# Estimates from a network trained on simulations for materials that may not exist (not first-principles results)

Within ML-DFT (r2SCAN), Sb₂Ir (1 3 1) in Cmcm is found to have an E_vac − E_F of 4.7 eV.

Within ML-DFT (r2SCAN), Ba₂Ca₂SmPo₅ (0001) in R3̄ is found to have an E_vac − E_F of 2.4 eV.

Within ML-DFT (r2SCAN), the (111) surface of B4CuAl11 in I4/mmm is found to have an E_vac − E_F of 4.2 eV.

Within ML-DFT (r2SCAN), the (10-10) surface of Ti3O in R-3m is found to have an E_vac − E_F of 3.5 eV.

Within ML-DFT (r2SCAN), SbW₂CoB₃ (1 3 0) in Cmcm is found to have an E_vac − E_F of 4.7 eV.

Within ML-DFT (r2SCAN), In₂GeTe (101̄7) in R3̄m is found to have an E_vac − E_F of 4.5 eV.

The (113) surface of Nb2PtGa2 in Amm2 was studied in ML-DFT (r2SCAN), where its E_vac − E_F equals 4.5 eV.

The (110) surface of Rh7Al in Fm-3m was studied in ML-DFT (r2SCAN), where its E_vac − E_F equals 4.6 eV.